Estimated by a model fitted to DFT

At the ML-predicted r²SCAN+rVV10 level, the rhombohedral BaTiO₃ (112̄0)/tetragonal InGaAs₂ (100) [zincblende (110)] interface shows a separation work of 1.09 J m⁻².
At the ML-predicted r²SCAN+rVV10 level, R-3m PdCoO2(0001) on Fm-3m NdSb(100) shows a separation work of 3.31 J m⁻².
At the ML-predicted r²SCAN+rVV10 level, R-3m NaScO2(0001) on Cmc21 Si2N2O(100) shows a separation work of 1.18 J m⁻².
At the ML-predicted r²SCAN+rVV10 level, the orthorhombic Y₃Ge₄ (001)/bcc Mo (110) interface shows a separation work of 3.26 J m⁻².
At the ML-predicted r²SCAN+rVV10 level, the cubic FeRh (100)/cubic Rb₂TeCl₆ (111) interface (remark: this method failed a lab check: work of separation) shows a separation work of 1.88 J m⁻².
According to ML-predicted r²SCAN+rVV10, Fm-3m Ca(111) on Ibam Ba2ZnAs2(110) (remark: this method failed a lab check: work of separation) has a separation work of 0.69 J m⁻².
According to ML-predicted r²SCAN+rVV10, the PbFCl-type BaHBr (001)/cubic ZnSe (100) interface has a separation work of 0.24 J m⁻².
According to ML-predicted r²SCAN+rVV10, the C15 YNi₂ (111)/cubic HfPdSn (110) interface (remark: this method failed a lab check: work of separation) has a separation work of 3.13 J m⁻².
According to ML-predicted r²SCAN+rVV10, the hexagonal ZrB₂ (0001)/orthorhombic PdF₄ (110) interface (remark: this method failed a lab check: work of separation) has a separation work of 9.41 J m⁻².
At the ML-predicted r²SCAN+rVV10 level, the α-Mg₃Sb₂ (0001)/orthorhombic Ag₂BaSnS₄ (100) interface shows a separation work of 0.49 J m⁻².
According to ML-predicted r²SCAN+rVV10, P4/mbm YB4(110) on Fm-3m Pb(111) has a separation work of 1.82 J m⁻².
At the ML-predicted r²SCAN+rVV10 level, the cubic YPt₃ (110)/cubic CoGa (110) interface shows a separation work of 4.1 J m⁻².
At the ML-predicted r²SCAN+rVV10 level, the cubic LaSe (100)/cubic Pd₁₃Te₃ (100) interface shows a separation work of 2.42 J m⁻².
At the ML-predicted r²SCAN+rVV10 level, the 1T-PtTe₂ (0001)/hexagonal Zr₃Al₃C₅ (0001) interface shows a separation work of 1.44 J m⁻².
At the ML-predicted r²SCAN+rVV10 level, the YAlO₃ (100)–Li (110) interface (remark: this method failed a lab check: a work of adhesion's change between two substrates) shows an ideal work of separation (W_sep) of 1.34 J m⁻².
At the ML-predicted r²SCAN+rVV10 level, Pm-3m TiRe(111) on Pnma Sn2S3(001) (remark: this method failed a lab check: work of separation) shows a separation work of 3.07 J m⁻².
According to ML-predicted r²SCAN+rVV10, the orthorhombic SrCaSi (101)/tetragonal LaCuOS (101) interface has a separation work of 1.23 J m⁻².
At the ML-predicted r²SCAN+rVV10 level, the cubic ScSb (100)/orthorhombic Pd₃S (001) interface shows a separation work of 1.85 J m⁻².
At the ML-predicted r²SCAN+rVV10 level, the bcc Ra (110)/monoclinic Ni₃Sn₄ (001) interface shows a separation work of 1.49 J m⁻².
According to ML-predicted r²SCAN+rVV10, the bcc Ta (110)/cubic Si (100) interface (remark: this method failed a lab check: work of separation) has a separation work of 3.88 J m⁻².
According to ML-predicted r²SCAN+rVV10, Cmcm FeAl6(001) on P-31m CdAs2O6(10-11) (remark: this method failed a lab check: work of separation) has a separation work of 3.09 J m⁻².
At the ML-predicted r²SCAN+rVV10 level, the tetragonal ZrSiSe (001)/tetragonal MnAl (001) interface shows a separation work of 1.3 J m⁻².
According to ML-predicted r²SCAN+rVV10, P21/c MoO2(10-1) on Pm-3m LuPd(111) has a separation work of 2.43 J m⁻².
According to ML-predicted r²SCAN+rVV10, Na(110) on ZnTiO3(0001) (ilmenite structure) (remark: this method failed a lab check: a work of adhesion's change between two substrates) has an ideal work of separation (W_sep) of 1.2 J m⁻².
According to ML-predicted r²SCAN+rVV10, the tetragonal LaCuOS (001)/orthorhombic Na₂S₅ (001) interface has a separation work of 0.96 J m⁻².
According to ML-predicted r²SCAN+rVV10, the L21 Co₂MnAl (100)/CsCl-type PrCd (110) interface has a separation work of 2.84 J m⁻².
At the ML-predicted r²SCAN+rVV10 level, the hexagonal MoC (101̄0)/hexagonal Ni₃N (112̄1) interface shows a separation work of 4.33 J m⁻².
According to ML-predicted r²SCAN+rVV10, the TaB (111)–Ce (111) interface (remark: this method has passed no lab check, and failed one on pairs that react) has an ideal work of separation (W_sep) of 3.6 J m⁻².
According to ML-predicted r²SCAN+rVV10, the rock-salt GdSb (100)/tetragonal WB (001) interface has a separation work of 2.3 J m⁻².
At the ML-predicted r²SCAN+rVV10 level, the tetragonal ZnF₂ (110)/cubic CdSe (110) interface shows a separation work of 0.36 J m⁻².
At the ML-predicted r²SCAN+rVV10 level, the cubic Ni₃Ge (100)/tetragonal CuAl₂ (110) interface shows a separation work of 4.92 J m⁻².
According to ML-predicted r²SCAN+rVV10, the hexagonal TiB₂ (0001)/bcc Cs (110) interface has a separation work of 1.35 J m⁻².